Calculated results with some random noise added

[approximate HSE06] Si (elemental silicon), pair made of a substitutional Sb dopant and a substitutional P dopant: complex binding energy (P_Si• + Sb_Si• → (P_Si–Sb_Si)••, positive = bound) = -0.28 eV
[approximate HSE06] 2H-moly disulfide [P63/mmc, hexagonal], pair made of Ti incorporated on the Mo sublattice and F incorporated on the S sublattice: complex binding energy (n-type limit, EF = Ec, positive = bound) = 0.83 eV
[approximate HSE06] GaN (gallium mononitride), pair made of P incorporated on the N sublattice and As incorporated on the N sublattice: complex binding energy (n-type limit, EF = Ec, positive = bound) = 0.02 eV
[approximate HSE06] wurtzite AlN [P63mc], Be on Al's site next to Be on Al's site (remark: the host may rearrange around Be_Al–Be_Al(+1)): complex binding energy (p-type limit, EF = Ev, positive = bound) = 1.31 eV